Estimates, from a fitted model

# ML-estimated Debye temperature [K]; ML-estimated melting point T_m [K]; ML-estimated volume per atom [Å³]; ML-estimated total thermal conductivity [W/(m K)]; ML-estimated heat of formation [eV per atom]
ScSbIr is 260, 1900, 19.22, 9.4, -1.0
PrSc$_{0.7125}$Pd$_{0.2375}$Sb is 223, 1800, 26.2, 2.45, -1.1
Pb$_{0.19}$Sn$_{0.81}$Se$_{0.2}$Te$_{0.8}$ (space group Fm$\bar{3}$m, no. 225) is 193, 1000, 31.2, 1.31, -0.33
PdIn$_{4}$ is 186, 620, 23.2, 25.9, -0.30
Cr$_{0.54}$Rh$_{0.46}$ is 444, 1800, 13.20, 25.8, -0.09
CuRh$_{2}$Se$_{1.3}$Te$_{2.7}$ is 186, 1100, 21.4, 4.46, -0.40
Yb$_{2}$MoS$_{5}$ is 282, 1700, 20.2, 2.32, -1.6
SmEr$_{9}$Nb$_{6}$Cu$_{12}$Sn$_{18}$ is 267, 1400, 20.6, 14.5, -0.46
Cu$_{3}$Al$_{2}$Si (space group P6$_{3}$/mmc, no. 194) is 403, 1100, 13.52, 62, -0.18
Sr$_{8}$Ga$_{38.1}$Si$_{7.9}$ is 298, 890, 20.9, 17.0, -0.31
NaLuCr2O8 is 356, 1300, 13.36, 3.56, -2.3
TaNb$_{2}$Re (space group Im$\bar{3}$m, no. 229) is 308, 2700, 17.02, 86, -0.24
Mg$_{2}$Co$_{2}$Sb$_{2}$OF$_{2}$ is 310, 1300, 15.03, 10.4, -1.6
Cu(YGe)$_{6}$ is 354, 1900, 21.9, 9.6, -0.9
TmMg$_{2}$IrO$_{6}$ is 463, 1800, 10.98, 3.92, -2.5
Ga$_{2}$W (space group I4/mmm, no. 139) is 338, 1500, 15.48, 15.1, -0.03
TiSiRh is 423, 2100, 14.30, 7.0, -1.0
CdNi$_{3}$Ge is 310, 1300, 13.13, 20.2, -0.24
Ce0.49Sr0.51Pd3P is 230, 1500, 17.46, 6.4, -0.9
B2.01Mo5P0.99 is 498, 2400, 12.25, 25.5, -0.43
Cu3SnAs2O10 is 375, 1300, 12.50, 3.03, -1.3
BaAl$_{9}$Rh$_{2}$ (space group P6/mmm, no. 191) is 417, 1600, 18.63, 41.4, -0.54
In$_{5}$PtPb is 167, 690, 24.5, 25.9, -0.27
Fe0.82O0.18 is 332, 1500, 11.50, 14.9, -0.37